Estimated by a model fitted to DFT

surrogate r2SCAN+rVV10 run on Pt5Se4(001) deposited on TiSe(10-10) finished: W_sep = 0.74 J/m^2
surrogate r2SCAN+rVV10 run on P63mc CdBr2(0001) [4H polytype] on Fm-3m CaO(100) finished: W_sep = 0.31 J/m^2
surrogate r2SCAN+rVV10 run on Bi2Al4O9(010) deposited on NaI(110) finished: W_sep = 0.36 J/m^2
surrogate r2SCAN+rVV10 run on R-3m Bi4Se3(0001) on P63/m Nb3Te4(10-10) finished: W_sep = 0.8 J/m^2
surrogate r2SCAN+rVV10 run on P213 PdGa(110) on Pa-3 MgTe2(110) (remark: this method failed a lab check: work of separation) finished: W_sep = 1.53 J/m^2
surrogate r2SCAN+rVV10 run on CuS2(110) deposited on MgAu(100) finished: W_sep = 2.92 J/m^2
surrogate r2SCAN+rVV10 run on P-6m2 NbN(10-11) on P-3m1 AgScSe2(10-10) (remark: this method failed a lab check: work of separation) finished: W_sep = 2.23 J/m^2
surrogate r2SCAN+rVV10 run on ErAs(100) deposited on RbErS2(0001) (remark: this method failed a lab check: work of separation) finished: W_sep = 0.22 J/m^2
surrogate r2SCAN+rVV10 run on I4/mmm TaNi2(001) on C2/m Nb2Se(001) finished: W_sep = 2.23 J/m^2
surrogate r2SCAN+rVV10 run on Im-3m Ta(110) on Pm-3m HoMg(110) finished: W_sep = 3.02 J/m^2
surrogate r2SCAN+rVV10 run on V3B2(201) deposited on In(110) finished: W_sep = 2.34 J/m^2
surrogate r2SCAN+rVV10 run on NaCl(100) deposited on LiI(100) finished: W_sep = 0.22 J/m^2